| formula | functional | n-type SBH [eV] |
|---|---|---|
| NiAl(110) on Bi2O3(−101) (bismite structure) | ML-r2SCAN+rVV10 with HSE06 band edges | 1.29 |
| Pt3Sn(111) on PbF2(110) | ML-r2SCAN+rVV10 with HSE06 band edges | 2.92 |
| Ir(001) on LaInO3(100) | ML-r2SCAN+rVV10 with HSE06 band edges | 1.76 |
| Cu(001) on Li3PO4(010) (lithiophosphate structure) | ML-r2SCAN+rVV10 with HSE06 band edges | 4.13 |